ML estimates:

With ML-r2SCAN meta-GGA, we obtain for CoNiZr glass (atomic ratio Co:Ni:Zr = 69:19:12) (remark: a learned potential made the glass) a volumetric mass density of 8.6 g/cm³.
Calculations on the NiOs/a-ZrO2 interface with ML-r2SCAN meta-GGA (remark: a learned potential made the glass; this method failed a lab check) yield an eWF of 4.5 eV.
Calculations on amorphous GeAsTe (atomic ratio Ge:As:Te = 29:31:40) with ML-r2SCAN+rVV10 (remark: a learned potential made the glass) yield a volumetric mass density of 5.2 g/cm³.
Calculations on amorphous Sn–Zn–In–O (20.8 at.% Sn, 13.9 at.% Zn, 3.9 at.% In and 61.4 at.% O) with ML-r2SCAN+rVV10 (remark: a learned potential made the glass) yield a volumetric mass density of 6.4 g/cm³.
Calculations on the β-Al1.5In0.25Ga0.25O3/β-Al0.5In0.25Ga1.25O3 heterojunction on β-Al0.75Ga1.25O3(001) with an ML model of a dielectric-dependent hybrid + SOC (remark: this method failed a lab check) yield a conduction-band offset (second layer minus the first layer) of -0.7 eV.
Calculations on the BiOI homobilayer with ML-r2SCAN+rVV10 (remark: this method failed a lab check) yield a work of separation of 0.27 J/m^2.
With ML-r2SCAN+rVV10, we obtain for As3Cd3Ga3S8Sn3 (C2/c) (temperature: 300) a mean κ_lat at 300 K with no phonon–isotope scattering (r2SCAN phonon BTE) of 1.7 W/mK.
Calculations on amorphous Al2O3 on monolayer MoSe2 with ML-r2SCAN with hybrid band edges (remark: a learned potential made the glass; this method failed a lab check) yield an electron tunneling barrier of 1.7 eV.
With ML-r2SCAN meta-GGA, we obtain for Au3CuZn2 (P-6m2) a Drude plasma energy ħΩ_p of 7.9 eV.
With ML-r2SCAN meta-GGA, we obtain for Au15Ba2Ca5In2 (Pmmm) an estimated band gap Eg of 0.0 eV.
Calculations on In0.4375Al0.375Ga0.1875As/GaP0.375Sb0.625 on In0.125Ga0.875As(001) with ML-HSE06 + SOC (remark: this method failed a lab check) yield a conduction-band offset (second layer minus the first layer) of 0.4 eV.
With ML-HSE06 hybrid DFT, we obtain for SrHfGeO6 (P4mm) a clamped-ion dielectric permittivity ε(∞) of 3.5.
Calculations on CoO8Se2Sn (F-43m) with ML-r2SCAN+U yield a CBM effective mass of 0.5 m0.
Calculations on As36Cu13In7Ru12 (R3m) with ML-r2SCAN meta-GGA yield a K0 of 118 GPa.
Calculations on Tm3Y2Sb3 (P63/mcm) with ML-r2SCAN meta-GGA yield an elastic shear modulus of 42 GPa.
Calculations on Rb3Sb2Sm (Ibam) with ML-r2SCAN meta-GGA yield a static relative permittivity of 10.
Calculations on As4BaO12Pb (P2/c) with ML-r2SCAN meta-GGA yield a clamped-ion dielectric permittivity ε(∞) of 3.3.
Calculations on the Cu4SSc5(001) surface (I4/m) with ML-r2SCAN+rVV10 yield a work function φ of 3.6 eV.
With ML-r2SCAN+rVV10, we obtain for Fr2GeS4 (C2/m) (remark: without LO-TO splitting) a highest Γ-point phonon frequency of 504 1/cm.
With ML-r2SCAN meta-GGA, we obtain for Ti2N on InP(110) a specific interfacial energy of 0.7 J/m^2.
With ML-r2SCAN+U, we obtain for BaF6KV (P3m1) (remark: without LO-TO splitting) a highest Γ-point phonon frequency of 565 1/cm.
Calculations on Zr3Nb3Ga4Mo2 (Imma) with ML-GGA-PBEsol yield a K0 of 162 GPa.
Calculations on Dy3HgCrS7 (P63) with ML-r2SCAN meta-GGA (remark: without LO-TO splitting) yield a highest Γ-point phonon frequency of 382 1/cm.
Calculations on Br2O5Sr3Tb2 (I4/mmm) with ML-HSE06 hybrid DFT yield a clamped-ion dielectric permittivity ε(∞) of 3.4.